ML-r²SCAN gives tetragonal PtYC4 (I4/mmm) a mean sound speed of 3.3 km/s.
ML-r2SCAN+rVV10 predicts that monoclinic Sr5Si5AsN9 (Pc) has a mean sound speed of 4.2 km/s.
ML-r²SCAN gives rhombohedral Mg7Pt2Sc3 (R-3m) a mean sound speed of 2.8 km/s.
ML-r2SCAN+U gives orthorhombic V3Na2BaP5O21 (Pnma) a mean sound speed of 4.0 km/s.
ML-r²SCAN gives tetragonal Ga3RuNi2Sn3 (P-42m) a mean sound speed of 2.7 km/s.
ML-r²SCAN gives rhombohedral Sn2Cu2HfBa (R3m) a mean sound speed of 2.5 km/s.
ML-r²SCAN gives tetragonal Hf3Ge2 (P4/mbm) a mean sound speed of 3.1 km/s.
ML-r2SCAN+rVV10 predicts that rhombohedral MnY2Ge2SbSe5 (R-3m) has a mean sound speed of 2.4 km/s.
ML-r²SCAN predicts that monoclinic Rh2Ce8C5Cl12 (Cm) has a mean sound speed of 2.1 km/s.
ML-r²SCAN predicts that Hf2V5Ni3 (P21/m) has a mean sound speed of 2.9 km/s.
ML-r²SCAN predicts that hexagonal Ag6BiBa2 (P6/mmm) has a mean sound speed of 1.7 km/s.
ML-r²SCAN predicts that rhombohedral P4N3Cl11 (R3) has a mean sound speed of 1.7 km/s.
ML-r2SCAN+rVV10 predicts that Ti4CSe2S (P2/m) has a mean sound speed of 4.5 km/s.
ML-r2SCAN+rVV10 gives orthorhombic HgTl2Te2 (Pbam) a mean sound speed of 1.21 km/s.
ML-r2SCAN+rVV10 predicts that rhombohedral As4Te3 (R-3m) has a mean sound speed of 2.2 km/s.
ML-r²SCAN predicts that tetragonal PtRhSr2N (P4/mmm) has a mean sound speed of 2.5 km/s.
ML-r²SCAN predicts that tetragonal AuNi4La (I4/mmm) has a mean sound speed of 2.6 km/s.
ML-r²SCAN gives cubic BaLiBO3 (P213) a mean sound speed of 2.9 km/s.
ML-r²SCAN predicts that orthorhombic InPt5 (Cmmm) has a mean sound speed of 2.0 km/s.
ML-r²SCAN predicts that monoclinic Pt2Co2AlHf3C2 (Cm) has a mean sound speed of 3.0 km/s.
ML-r²SCAN gives rhombohedral ZnAu2PdTa4 (R-3m) a mean sound speed of 2.0 km/s.
ML-r²SCAN predicts that rhombohedral TlLa3SbF15 (R3) has a mean sound speed of 2.1 km/s.
ML-r²SCAN predicts that CrS12 (I4/mmm) has a mean sound speed of 2.1 km/s.
ML-r²SCAN predicts that tetragonal Cu2Pt3Ta (P4/mmm) has a mean sound speed of 2.5 km/s.